None of the values below was calculated or measured; each is a machine-learned estimate of what the named method would yield. Some random noise has been added.

According to estimated HSE, the sequential binding energy (energy with which the preformed neutral cluster holds one further neutral interstitial) for diamond-cubic Ge containing interstitial Pd attached to the SbV cluster equals 2.6 eV.
Estimated HSE predicts the association energy (neutral defects, isolated defects minus complex) for Ag on Si's site next to Ru on Si's site in zinc-blende SiGe (F-43m, an ordered alloy) to be 0.5 eV.
Estimated HSE predicts the binding energy for neutral defects (positive = bound) for the Li-Mo pair (Li_Si–Mo_Si) in elemental silicon-I to be 2.5 eV.
Using estimated HSE, we find that the neutral-interstitial binding energy for a vacancy whose nearest neighbours include two C in Si after capturing interstitial Cu is 3.5 eV.
Entry for the In4V cluster in silicon (Si) with interstitial Zr attached (remark: all defects neutral): estimated HSE stepwise interstitial binding energy = about 0.9 eV.
Question: For the palladium-hydrogen pair (Pd_i–H_i) in zinc-blende SiGe (alloy in an ordered configuration), what is the binding energy (positive if they attract) (between neutral defects) in estimated HSE? Answer: 1.2 eV.
The estimated HSE data give the binding energy (positive if they attract) (between neutral defects) for Br on Ge's site next to Pd on Ge's site in zinc-blende SiGe (F-43m, an ordered alloy) as 1.9 eV.
Property: binding energy Eb (neutral pair from neutral constituents, > 0 is attractive); system: O_Si-Br_Ge in zincblende Si0.5Ge0.5 (atomically ordered alloy); estimated HSE value: about 3.01 eV.
Modelling a pair made of a germanium vacancy and oxygen on the silicon site in zinc-blende Si$_{0.5}$Ge$_{0.5}$ (ordered alloy phase) with estimated HSE, one finds that the E$_{bind}$ for neutral defects (energy released on pairing) is about 1.4 eV.
Estimated HSE puts the stepwise interstitial binding energy for the Al interstitial attached to a single Al3V defect in diamond-cubic germanium (Fd-3m, cubic) (remark: all defects neutral) at 3.49 eV.
Using estimated HSE, we find that the binding energy of the added interstitial for one Ru atom in an interstitial position bound to the dopant-decorated vacancy In2V in diamond-cubic Ge (Fd-3m) (remark: all defects neutral) is 2.1 eV.
In this work, the attachment energy (one extra neutral interstitial joining a neutral cluster, positive if bound) for an extra vanadium atom between lattice sites attached to a vacant site bordered by two As in substitutional positions in diamond-cubic Ge (Fd-3m) at the estimated HSE level is 3.4 eV.
Estimated HSE | Fe at the Si position paired with a B interstitial in zinc-blende SiGe (chemically ordered alloy) | binding energy (positive if they attract) (between neutral defects) | 3.4 eV
We consider the N_i defect bound to a cluster of two Mg substituted next to a vacancy in silicon-I (remark: all defects neutral), for which the estimated HSE stepwise interstitial binding energy is 4.2 eV.
Using estimated HSE, we find that the binding energy of the added interstitial for an interstitial Pd atom added to the In3V complex in α-Ge (remark: all defects neutral) is 1.8 eV.
Estimated total binding energy for a vacancy with two In and two Sn on neighbouring lattice sites in diamond-cubic Ge (Fd-3m) (remark: all defects neutral) (estimated HSE): about 3.06 eV.
As for a complex of a F interstitial and an Al atom occupying a Ge lattice site (F_i–Al_Ge) in zincblende Si0.5Ge0.5 (alloy in an ordered configuration), the binding energy (positive if they attract) (between neutral defects) with estimated HSE comes out at 1.6 eV.
